Neural-network predictions for known or invented materials (not calculations):

ML-r2SCAN+rVV10 with HSE06 band edges run on ZrGeO4 (001) contacted by AuSn (10-11) (remark: this method failed a lab check) finished: electron Schottky barrier = 1.3 eV
ML-r2SCAN+rVV10 with HSE06 band edges run on TeO3 (0001) contacted by TiSe2 (0001) (remark: this method failed a lab check) finished: electron Schottky barrier = -0.1 eV
ML-r2SCAN+rVV10 with HSE06 band edges run on CdO (100) contacted by Ti3AlC (100) (remark: this method failed a lab check) finished: electron Schottky barrier = -1.1 eV
ML-r2SCAN+rVV10 with HSE06 band edges run on Ge2Sb2Te5 (0001) contacted by WSi2 (101) (remark: this method failed a lab check) finished: electron Schottky barrier = 0.1 eV
ML-r2SCAN+rVV10 with HSE06 band edges run on cubic CdS (110) contacted by HoAs (100) (remark: this method failed a lab check; 4f levels left out) finished: electron Schottky barrier = 0.3 eV
ML-r2SCAN+rVV10 with HSE06 band edges run on ZnO2H2 (001) contacted by Pd (100) (remark: this method failed a lab check) finished: electron Schottky barrier = 2.0 eV
ML-r2SCAN+rVV10 with HSE06 band edges run on Cmcm HfSi2(010) on C2/c BiVO4(010) (remark: this method failed a lab check) finished: electron Schottky barrier = 0.3 eV
ML-r2SCAN+rVV10 with HSE06 band edges run on CdSnP2 (100) contacted by CoGa (110) (remark: this method failed a lab check) finished: electron Schottky barrier = 0.4 eV
ML-r2SCAN+rVV10 with HSE06 band edges run on AgAlTe2 (101) contacted by ErAs (100) (remark: this method failed a lab check; 4f levels left out) finished: electron Schottky barrier = 1.2 eV
ML-r2SCAN+rVV10 with HSE06 band edges run on Cu3NbSe4 (100) contacted by ZrGe (010) (remark: this method failed a lab check) finished: electron Schottky barrier = 0.7 eV
ML-r2SCAN+rVV10 with HSE06 band edges run on TiPtSn (110) contacted by NiTe2 (0001) (remark: this method failed a lab check) finished: electron Schottky barrier = 0.6 eV
ML-r2SCAN+rVV10 with HSE06 band edges run on SrTiO3 (110) contacted by Nb (100) (remark: this method failed a lab check) finished: electron Schottky barrier = 0.1 eV
ML-r2SCAN+rVV10 with HSE06 band edges run on CaNb2O4 (011) contacted by hexagonal C (0001) (remark: this method failed a lab check) finished: electron Schottky barrier = 1.7 eV
ML-r2SCAN+rVV10 with HSE06 band edges run on K2PtCl4 (100) contacted by Hf (10-10) (remark: this method failed a lab check) finished: electron Schottky barrier = 0.6 eV
ML-r2SCAN+rVV10 with HSE06 band edges run on cubic CdSe (110) contacted by MnPt (110) (remark: this method failed a lab check) finished: electron Schottky barrier = -0.3 eV
ML-r2SCAN+rVV10 with HSE06 band edges run on tetragonal BaTiO3 (100) contacted by ZrC (100) (remark: this method failed a lab check) finished: electron Schottky barrier = 0.5 eV